Surrogate-model predictions

formula  functional  remark  work of separation [J/m²]
TaSi2(10-10) [P6422]/RbBr(100) [Fm-3m]  ML-r2SCAN+rVV10  this method failed a lab check: work of separation  0.7